Sr8P2S5 (P21/c) by ML-HSE06 → predicted Eg (direct) 1.8 eV
CdCN2(01-12)/rhombohedral LaAlO3(11-20) by ML-r²SCAN+rVV10 → interfacial dipole energy -0.6 eV
AgAl5S8 (silver aluminum sulfide) (F-43m) by ML-r2SCAN → ε_ionic 4.5
Tl3GaSe3 (thallium gallium selenide) (P2_1/m), substitutional magnesium impurity at the gallium site by ML-r²SCAN+rVV10 with HSE06 band edges (remark: further charges may be stable) → (0/1-) defect level below the bottom of the conduction band 1.2 eV